Output of a DFT surrogate for possibly hypothetical materials:

La₄Sc₂Si₃S₃O₂₄ in No. 35 | ML-r2SCAN+rVV10 | electron band mass: 14.9 m₀
ErYO₂(SeO₄) in No. 9 | ML-r2SCAN+rVV10 | electron band mass: 0.74 m₀
Na3Ac2LaTiSn2O12 in P-1 | ML-r²SCAN | electron band mass: 2.07 m₀
RbNaReBr₉ in No. 11 | ML-r²SCAN | electron band mass: 1.39 m₀
Cs₂SiTe₂S in No. 119 | ML-r2SCAN+rVV10 | electron band mass: 0.65 m₀
NiH₃BrO₆·H₂O in No. 19 | ML-r2SCAN+rVV10 | electron band mass: 0.93 m₀
Y₂Se₅ in No. 87 | ML-r2SCAN+rVV10 | electron band mass: 0.262 m₀
Cd₂RuCl₆ in No. 58 | ML-r2SCAN+rVV10 | electron band mass: 0.69 m₀